Estimated by a model fitted to DFT

Within estimated r2SCAN+rVV10, BaSnO$_{3}$(110)/Pr$_{2}$O$_{2}$Te(103) is found to have an ideal work of separation of 1.48 J/m2.